Estimates for ideal, clean interfaces

BiCuS$_2$(100) [Pnma] on a Ge(111) [Fd$\bar{3}$m] substrate was studied in ML-r²SCAN+rVV10, where its work of separation equals 1.6 J/m². Cu$_2$GeS$_3$(010) [Cc] on a Ba$_3$SiO$_5$(112) [I4/mcm] substrate was studied in ML-r²SCAN+rVV10, where its work of separation equals 0.8 J/m². Within ML-r²SCAN+rVV10, SrPd$_2$(111) [Fd$\bar{3}$m] on an YSi$_2$(001) [I4$_1$/amd] substrate is found to have a work of separation of 2.4 J/m². Ag$_2$F(10$\bar{1}$0) [P$\bar{3}$m1] on a Ni$_2$Ge(101) [Pnma] substrate was studied in ML-r²SCAN+rVV10, where its work of separation equals 1.7 J/m². P21/c NdPO4(010) on P4/nmm SnO(001) was studied in ML-r²SCAN+rVV10, where its work of separation equals 0.3 J/m². Within ML-r²SCAN+rVV10, VRh$_3$(100) [Pm$\bar{3}$m] on a SrAl$_4$O$_7$(110) [C2/c] substrate (remark: this method failed a lab check: work of separation) is found to have a work of separation of 2.1 J/m². Within ML-r²SCAN+rVV10, Ti$_3$AlN(111) [Pm$\bar{3}$m] on a ZrNi$_3$(0001) [P6$_3$/mmc] substrate is found to have a work of separation of 4.1 J/m². Sc(0001) on ThO$_2$(110) was studied in ML-r²SCAN+rVV10 (remark: this method failed a lab check: a work of adhesion's change between two substrates), where its work of separation equals 1.7 J/m².